ML estimates (not calculations).

ML-r²SCAN on a learned potential's paths gives migration of the Si interstitial in AlSi₂ in P6₄22, hexagonal (path: the easiest) an Em of 0.38 eV.